Compound  Theory  Remark  Hole barrier from the first layer into the second layer [eV]
InₓAl₁₋ₓSb (x = 0.5625)/InₓAl₁₋ₓSb (x = 0.5) heterojunction, (110) orientation, at the in-plane lattice constant of InAs  ML-HSE06 + SOC  this method failed a lab check  0.05
Al₀.₅₆₂₅Ga₀.₄₃₇₅As₀.₄₃₇₅Sb₀.₅₆₂₅/AlAs₁₋ₓSbₓ (x = 0.875) heterojunction, (001) orientation, at the in-plane lattice constant of GaSb  ML-HSE06 + SOC  this method failed a lab check  0.14
AlₓGa₁₋ₓAs (x = 0.5625)/MgS₁₋ₓTeₓ (x = 0.1875) heterojunction, (001) orientation, at the in-plane lattice constant of GaAs  ML-HSE06 + SOC  this method failed a lab check  1.21
Al₀.₉₃₇₅Ga₀.₀₆₂₅As₀.₁₈₇₅P₀.₈₁₂₅/Al₀.₄₃₇₅Ga₀.₅₆₂₅As₀.₈₁₂₅P₀.₁₈₇₅ heterojunction, (001) orientation, at the in-plane lattice constant of GaAs  ML-HSE06 + SOC  this method failed a lab check  -0.49
InAs/InₓGa₁₋ₓAs (x = 0.625) heterojunction, (001) orientation, at the in-plane lattice constant of GaAs  ML-HSE06 + SOC  this method failed a lab check  0.12
InₓGa₁₋ₓP (x = 0.5)/In₀.₃₁₂₅Al₀.₃₁₂₅Ga₀.₃₇₅P heterojunction, (001) orientation, at the in-plane lattice constant of GaAs  ML-HSE06 + SOC  this method failed a lab check  0.11
ZnS₁₋ₓTeₓ (x = 0.375)/Si₁₋ₓGeₓ (x = 0.25) heterojunction, (110) orientation, at the in-plane lattice constant of Ge  ML-HSE06 + SOC  this method failed a lab check  -0.64
GaSb/AlAs₁₋ₓSbₓ (x = 0.75) heterojunction, (001) orientation, at the in-plane lattice constant of In₀.₃₁₂₅Ga₀.₆₈₇₅Sb  ML-HSE06 + SOC  this method failed a lab check  0.49
Al₀.₀₆₂₅Ga₀.₉₃₇₅As₀.₀₆₂₅Sb₀.₉₃₇₅/Hg₀.₃₁₂₅Cd₀.₀₆₂₅Mg₀.₆₂₅S₀.₃₁₂₅Se₀.₆₈₇₅ heterojunction, (001) orientation, at the in-plane lattice constant of GaAs  ML-HSE06 + SOC  this method failed a lab check  2.01
AlP/InₓGa₁₋ₓP (x = 0.6875) heterojunction, (110) orientation, at the in-plane lattice constant of InAs  ML-HSE06 + SOC  this method failed a lab check  -0.24
GaAs0.6875P0.3125/GaAs on GaSb(001)  ML-HSE06 + SOC  this method failed a lab check  -0.04
In₀.₁₂₅Ga₀.₈₇₅P₀.₀₆₂₅Sb₀.₉₃₇₅/InP heterojunction, (001) orientation, at the in-plane lattice constant of GaSb  ML-HSE06 + SOC  this method failed a lab check  0.80
CdSe₁₋ₓTeₓ (x = 0.625)/InₓGa₁₋ₓSb (x = 0.5) heterojunction, (110) orientation, at the in-plane lattice constant of InAs  ML-HSE06 + SOC  this method failed a lab check  -0.96
In0.0625Ga0.9375As0.0625Sb0.9375/InP on InAs(001)  ML-HSE06 + SOC  this method failed a lab check  0.85
Si₁₋ₓGeₓ (x = 0.21875)/Si₁₋ₓGeₓ (x = 0.6875) heterojunction, (110) orientation, at the in-plane lattice constant of Ge  ML-HSE06 + SOC  this method failed a lab check  -0.25
GaP₁₋ₓSbₓ (x = 0.5)/Al₀.₃₁₂₅Ga₀.₆₈₇₅As₀.₈₁₂₅Sb₀.₁₈₇₅ heterojunction, (110) orientation, at the in-plane lattice constant of GaSb  ML-HSE06 + SOC  this method failed a lab check  0.14
In₀.₅Ga₀.₅As₀.₀₆₂₅Sb₀.₉₃₇₅/InAs heterojunction, (001) orientation, at the in-plane lattice constant of GaSb  ML-HSE06 + SOC  this method failed a lab check  0.70
InAs₁₋ₓPₓ (x = 0.25)/In₀.₉₃₇₅Ga₀.₀₆₂₅As₀.₂₅P₀.₇₅ heterojunction, (001) orientation, at the in-plane lattice constant of GaAs  ML-HSE06 + SOC  this method failed a lab check  0.34
Cd₀.₃₁₂₅Mg₀.₆₈₇₅S₀.₅₆₂₅Te₀.₄₃₇₅/InₓAl₁₋ₓSb (x = 0.3125) heterojunction, (110) orientation, at the in-plane lattice constant of GaSb  ML-HSE06 + SOC  this method failed a lab check  -1.56
AlAs₁₋ₓPₓ (x = 0.75)/In₀.₃₇₅Ga₀.₆₂₅As₀.₁₈₇₅P₀.₈₁₂₅ heterojunction, (001) orientation, at the in-plane lattice constant of In₀.₂₀₅Ga₀.₇₉₅As  ML-HSE06 + SOC  this method failed a lab check  -0.42
In0.25Ga0.75As/Al0.3125Ga0.6875As0.6875P0.3125 on GaSb(001)  ML-HSE06 + SOC  this method failed a lab check  0.13
In0.25Ga0.75As/MgS0.25Se0.75 on GaAs0.875Sb0.125(001)  ML-HSE06 + SOC  this method failed a lab check  1.94
GaAs₁₋ₓPₓ (x = 0.125)/AlAs heterojunction, (110) orientation, at the in-plane lattice constant of ZnTe  ML-HSE06 + SOC  this method failed a lab check  0.51
GaAs0.125Sb0.875/In0.9375Ga0.0625Sb on InP0.5625Sb0.4375(110)  ML-HSE06 + SOC  this method failed a lab check  -0.28
Cd0.375Mg0.625Te/Zn0.75Cd0.25Te on ZnTe(001)  ML-HSE06 + SOC  this method failed a lab check  -0.34
In₀.₁₂₅Al₀.₈₁₂₅Ga₀.₀₆₂₅N/AlₓGa₁₋ₓN (x = 0.125) heterojunction, (101̄0) orientation, at the in-plane lattice constant of GaN  ML-HSE06 + SOC  this method failed a lab check  -0.34
HgₓCd₁₋ₓS (x = 0.3125)/Al₀.₅₆₂₅Ga₀.₄₃₇₅As₀.₁₂₅Sb₀.₈₇₅ heterojunction, (001) orientation, at the in-plane lattice constant of InP  ML-HSE06 + SOC  this method failed a lab check  -1.58
Al₀.₇₅Ga₀.₂₅As₀.₂₅Sb₀.₇₅/Cd₀.₉₃₇₅Mg₀.₀₆₂₅S₀.₀₆₂₅Se₀.₉₃₇₅ heterojunction, (110) orientation, at the in-plane lattice constant of InAs  ML-HSE06 + SOC  this method failed a lab check  1.26
Si₁₋ₓGeₓ (x = 0.90625)/ZnₓCd₁₋ₓS (x = 0.4375) heterojunction, (110) orientation, at the in-plane lattice constant of Ge  ML-HSE06 + SOC  this method failed a lab check  2.04
Si₁₋ₓGeₓ (x = 0.78125)/Si₁₋ₓGeₓ (x = 0.84375) heterojunction, (110) orientation, at the in-plane lattice constant of GaAs  ML-HSE06 + SOC  this method failed a lab check  -0.05
AlₓGa₁₋ₓAs (x = 0.625)/GaAs heterojunction, (001) orientation, at the in-plane lattice constant of AlAs  ML-HSE06 + SOC  this method failed a lab check  -0.37
InₓAl₁₋ₓAs (x = 0.8125)/InAs heterojunction, (110) orientation, at the in-plane lattice constant of AlAs₀.₈₁₂₅P₀.₁₈₇₅  ML-HSE06 + SOC  this method failed a lab check  -0.16